# Surrogate-model predictions for materials that may not exist

| Compound | Space group | Case | Theory | Remark | Result |
|---|---|---|---|---|---|
| monolayer MoSSe (Se side down) on Ir(110) | - | - | ML-r²SCAN+rVV10 with HSE06 band edges | this method failed a lab check | electron injection barrier 0.99 eV |
| tetragonal BaMoO₄(112) deposited on cubic C(111), fit 4 | - | - | ML-r²SCAN+rVV10 | this method failed a lab check | work per unit area to separate the interface into two free surfaces 1.88 J m⁻² |
| SiO₂/HfO₂ (amorphous, oxide dipole layer with La/Lu = 50/50, La + Lu dose: 10.9×10¹⁴ atoms/cm²) | - | - | ML-r2SCAN meta-GGA | a learned potential made the glass; this method failed a lab check; the HfO2 is largely crystalline | ΔVt -0.449 V |
| P-3m1 TiTe2(0001) on Fm-3m Na2O(110) | - | - | ML-r²SCAN+rVV10 | this method failed a lab check | work per unit area to separate the interface into two free surfaces 0.43 J m⁻² |
| monoclinic Li₃TaO₄ (lithium tantalum oxide) | No. 13 | (10-1) face, from the bulk band edges | ML-HSE06 hybrid DFT | - | valence band maximum below the vacuum level 7.72 eV |
| Sb₁₀Se₁₃S₇₇ glass | - | - | ML-r²SCAN+rVV10 | a learned potential made the glass | ρ 2.79 g/cc |
| orthorhombic Zr₂Pd₂GaSb (zirconium palladium gallium antimonide) | No. 19 | - | ML-r2SCAN meta-GGA | - | hole effective mass 1.21 m0 |
| rhombohedral In₂Ca₃BiPbTlO₁₂ | No. 146 | carriers: electrons | ML-HSE06 with spin-orbit coupling where it matters, over all directions | - | me* 0.36 m0 |
| HfGe on 3C-SiC(001) | - | - | ML-r2SCAN meta-GGA | - | interfacial energy per unit area (γ_int) 2.00 J m⁻² |
| NaYbS2 | R-3m | - | ML-r²SCAN+rVV10 | - | estimated Eg 0.09 eV |
| trigonal In₆Tl₃Hf₁₇CN₇ | No. 164 | - | ML-r2SCAN meta-GGA | - | G 86 GPa |
| 66.7SiO₂·22Ta₂O₅·11.3P₂O₅ glass | - | - | ML-r²SCAN+rVV10 | a learned potential made the glass | ρ 4.03 g/cc |